Estimated by a model fitted to DFT

When CsCl-type HoMg(100)/tetragonal Zr₃Si(100) is calculated with estimated r2SCAN+rVV10, the work of separation is 2.72 J/m². When copper(001) deposited on Ti-terminated Ti₂SC(0001) is calculated with estimated r2SCAN+rVV10 (remark: this method has passed no lab check, and failed one on pairs that react), the work of separation is 3.94 J/m². We ran estimated r2SCAN+rVV10 on P-6m2 NbN(10-12) on P63mc CdBr2(0001) [4H polytype] (remark: this method failed a lab check: work of separation) and found that its work of separation is 1.04 J/m². When Pnnm RuP2(001) on 4H SiC(10-10) is calculated with estimated r2SCAN+rVV10, the work of separation is 3.36 J/m². We ran estimated r2SCAN+rVV10 on Pnma Ru2Si(001) on Cmcm TiSi2(010) and found that its work of separation is 4.02 J/m². When Fd-3m ZrMo2(111) on Fm-3m YPo(100) is calculated with estimated r2SCAN+rVV10, the work of separation is 2.41 J/m². We ran estimated r2SCAN+rVV10 on B2 HoHg(110)/scheelite-type SrZnF₄(001) (remark: this method failed a lab check: work of separation) and found that its work of separation is 1.49 J/m². We ran estimated r2SCAN+rVV10 on D019 trititanium aluminide (202̄1)/orthorhombic Pd₂B(101) and found that its work of separation is 4.13 J/m². We ran estimated r2SCAN+rVV10 on tetragonal Bi₂OS₂(001)/tetragonal lanthanum copper oxyselenide (102) and found that its work of separation is 0.73 J/m². When hexagonal niobium diboride (101̄1)/tetragonal titanium aluminide (110) is calculated with estimated r2SCAN+rVV10, the work of separation is 3.39 J/m². We ran estimated r2SCAN+rVV10 on P-6m2 WN(0001) on I4/mcm Mo5Si3(110) and found that its work of separation is 6.11 J/m². When tetragonal tantalum arsenide (101)/rhombohedral RbTmS₂(0001) is calculated with estimated r2SCAN+rVV10 (remark: this method failed a lab check: work of separation), the work of separation is 0.36 J/m². We ran estimated r2SCAN+rVV10 on fcc copper(100)/trigonal tantalum hemicarbide (0001) and found that its work of separation is 4.35 J/m². When cubic lanthanum antimonide (100)/orthorhombic GeAsSe(001) is calculated with estimated r2SCAN+rVV10 (remark: this method failed a lab check: work of separation), the work of separation is 0.43 J/m². We ran estimated r2SCAN+rVV10 on orthorhombic titanium monosilicide (001)/rhombohedral GST124(0001) (remark: this method failed a lab check: work of separation) and found that its work of separation is 0.89 J/m². When orthorhombic zirconium monosilicide (010)/cation-ordered rock-salt lithium orthoniobate (100) is calculated with estimated r2SCAN+rVV10 (remark: this method failed a lab check: work of separation), the work of separation is 0.58 J/m². When hexagonal hafnium diboride (101̄1)/tetragonal palladium sulfide (001) is calculated with estimated r2SCAN+rVV10 (remark: this method failed a lab check: work of separation), the work of separation is 2.77 J/m². When Pm-3m TmAu(111) on P-6m2 WC(11-20) is calculated with estimated r2SCAN+rVV10, the work of separation is 3.42 J/m². We ran estimated r2SCAN+rVV10 on tetragonal TiGa₃(101)/rhombohedral Sb₂TeSe₂(0001) (remark: this method failed a lab check: work of separation) and found that its work of separation is 0.86 J/m². We ran estimated r2SCAN+rVV10 on strontium(111) deposited on N-terminated ditantalum nitride (112̄1) (remark: this method has passed no lab check, and failed one on pairs that react) and found that its work of separation is 1.64 J/m². When P4/mmm TiAl(101) on C2/m NbTe2(20-1) is calculated with estimated r2SCAN+rVV10, the work of separation is 1.34 J/m². When Pm-3n Mo3Ga(110) on Fm-3m Co2FeAl(110) is calculated with estimated r2SCAN+rVV10, the work of separation is 4.62 J/m². When monoclinic neodymium disulfide (100)/tetragonal BaCu₂O₂(001) is calculated with estimated r2SCAN+rVV10, the work of separation is 1.31 J/m². When Immm LiC(011) on P-3m1 MgCl2(0001) is calculated with estimated r2SCAN+rVV10, the work of separation is 0.22 J/m².